Surrogate-model predictions

formula; theory; remark; work of separation [J/m²]
cubic LaH₂(110)/rhombohedral CuAlO₂(01-12) interface; ML-predicted r2SCAN+rVV10; this method failed a lab check: work of separation; 1
hexagonal Pt₂Ge(10-10)/tetragonal WSi₂(101) interface; ML-predicted r2SCAN+rVV10; -; 3.4
I4/mmm Pa(110) on P63/mmc Nb2GaC(0001); ML-predicted r2SCAN+rVV10; -; 4.38
hexagonal MoP(10-10)/orthorhombic Te₂SO₇(010) interface; ML-predicted r2SCAN+rVV10; this method failed a lab check: work of separation; 0.21